All results below come from a machine-learned surrogate that estimates what the named method would give; none is a calculation or measurement. Some random noise has been added.

System: α-germanium containing the B_i defect attached to a vacancy decorated with three S on adjacent substitutional sites; functional: estimated HSE; incremental binding energy (separate cluster and interstitial minus the combined complex, all neutral): 1.9 eV.
[estimated r²SCAN] The segregation energy (negative when the best interface site is more stable than a site inside the semiconductor) for the Ti_i defect where WSi2 (MoSi2 type) meets SiGe(001) (remark: an idealized interface) is -2.53 eV.
[estimated r²SCAN] The segregation energy (energy change on moving the dopant from inside the semiconductor to its most stable interface site) for a single titanium interstitial at an interface site in the NbGe2/Ge(110) stack (remark: an idealized interface) is -2.7 eV.
Our estimated r2SCAN+rVV10 estimate of the relaxed work of adhesion for an overlayer of Mg(0001) on B-ended ScB2(11-21) with 7.2 chlorine atoms per square nanometre at the buried interface (remark: this method has passed no lab check, and failed one on pairs that react) is about 2.03 J m⁻².
Property: solute segregation energy (energy with the dopant at its preferred interface site less that with it in the semiconductor); system: vanadium at an interstitial site at the buried interface of RhTe2-covered Ge(110) (remark: an idealized interface); estimated r²SCAN value: -3.19 eV.
If you need the solute segregation energy (energy with the dopant at its preferred interface site less that with it in the semiconductor) for the Se_Ge substitutional defect placed at the Al2Si2O7-on-Ge(001) interface (remark: an idealized interface; a learned potential made the glass), estimated r²SCAN gives -3.0 eV.
Estimated HSE E$_{bind}$ (neutral defects, isolated defects minus complex) for the ($\mathrm{Fe_{Sn}}$–$\mathrm{V_{Sn}}$) defect complex in rutile SnO$_{2}$ (P4$_{2}$/mnm, No. 136): 1.5 eV.
